Estimates for ideal, clean interfaces

ML-r²SCAN+rVV10 predicts that a Ba(110) coating on Ti-terminated Ti3AlC2(0001) (remark: this method has passed no lab check, and failed one on pairs that react) has a work of separation of 1.71 J m⁻².
ML-r²SCAN+rVV10 predicts that Bi2Ir2O7(110) covered by LaMg3(110) has a work of separation of 4.16 J m⁻².
ML-r²SCAN+rVV10 predicts that tetragonal GeO2(100) covered by Ag2F(10-10) (remark: this method failed a lab check: work of separation) has a work of separation of 0.69 J m⁻².
ML-r²SCAN+rVV10 predicts that P63/mmc Mg(10-10) on I4/mcm CoSn2(101) has a work of separation of 1.4 J m⁻².
ML-r²SCAN+rVV10 predicts that Mo3Al2C(100) covered by LaS(100) has a work of separation of 2.11 J m⁻².
ML-r²SCAN+rVV10 gives a Pd(111) coating on CoSi2(111) (remark: this method has passed no lab check, and failed one on pairs that react) a work of separation of 4.28 J m⁻².
ML-r²SCAN+rVV10 gives an Al(001) coating on rutile-type TiO2(101) (remark: this method failed a lab check: a work of adhesion's change between two substrates) a work of separation of 1.36 J m⁻².
ML-r²SCAN+rVV10 predicts that R-3c Ni3C(11-23) on P4/mmm FeNi(101) has a work of separation of 4.27 J m⁻².